crystal	space group	system	theory	remark	result
Rb4CdCl6	R-3c	S on Cl's site	ML-HSE06 hybrid DFT	further charges may be stable	transition level above valence band (0/-1) 2.45 eV
PdFe2Ge	F-43m, no. 216	-	ML-GGA-PBEsol	-	phonon-limited resistivity at 300 K 17.0 μΩ cm
Tl5Ag4Sc10Se20	Cmcm	-	ML-r2SCAN+rVV10	-	energy of formation -1.37 eV/atom
PtYGe	P213, no. 198	-	ML-r2SCAN meta-GGA	-	phonon-limited resistivity at 300 K 83 μΩ cm
CdTbCsTe3	Cmcm, no. 63	-	ML-r2SCAN and r2SCAN+rVV10	-	electronic permittivity 6.14
junction between Al0.0625Ga0.9375As0.625P0.375 and In0.125Al0.875As0.6875P0.3125 on a (001) In0.375Al0.625As substrate	-	-	ML-HSE06 + SOC	this method failed a lab check	electron barrier from the first layer into the second 0.05 eV
Cs2Sr5Li4Te2O13	P-42m	-	ML-r2SCAN meta-GGA	-	hole mass 3.12 m_e
PaNaSe2S	Cmcm, no. 63	-	ML-r2SCAN meta-GGA	-	electronic permittivity by r2SCAN 7.52
Fe4PrLa3O12	Pm, no. 6	-	ML-r2SCAN+U and HSE06	-	static permittivity 30.1
RuSrF6	R-3, no. 148	-	ML-r2SCAN+U and HSE06	-	electronic permittivity 2.26
CaSiTa2O8(001) surface	Pc, no. 7	from the bulk band edges	ML-HSE06 hybrid DFT	-	ionization energy 8.82 eV
Sc2Ba2O5	C2/m, no. 12	Ba_Sc defect	ML-r2SCAN with HSE06 band edges	further charges may be stable	transition level above valence band (0/-1) 1.43 eV